A machine-learned model estimated all of the following values to approximate the stated functional; they are not calculations or measurements. Some random noise has been added.

Note that the ML-r2SCAN+rVV10 relaxed separation work for the interface between Au(001) and baddeleyite-type HfO2(-111) containing O at a dose of 5.7e14 cm^-2 (remark: this method failed a lab check: a work of adhesion's change between two substrates) is 1.02 J/m².
According to ML-r2SCAN+rVV10, the relaxed adhesion energy (work per area to split the interface, minimized over which surface keeps the impurity) for Rh(111) deposited over B at 0.11 monolayer coverage on Ta-ended TaN(0001) (tungsten carbide structure) (remark: this method has passed no lab check, and failed one on pairs that react) equals 6.15 J/m2.
With the ML-r2SCAN+rVV10 functional, the relaxed interfacial work of separation for the Cr(110)/rhombohedral oxyfluoride-type YOF(0001) interface after the addition of B at 0.81 monolayer coverage (remark: this method failed a lab check: a work of adhesion's change between two substrates) works out to 0.4 J/m².
For the Sn(100)/TiSi2(001) (C49 structure) interface after the addition of an amount of Cl equivalent to 1.30 ML (remark: not checked against measurements), the interfacial work of separation (both surfaces relaxed, impurity retained by the one that binds it more strongly) expected from ML-r2SCAN is 0.86 J/m2.
